Estimates for ideal, clean interfaces

{"formula": "HfPdSn(110)/AlSb(110)", "xc": "estimated r²SCAN+rVV10", "W_sep [J/m²]": 2.32}
{"formula": "P63/mmc Co(0001) on I-42d ZnCN2(110)", "xc": "estimated r²SCAN+rVV10", "remark": "this method failed a lab check: work of separation", "W_sep [J/m²]": 0.96}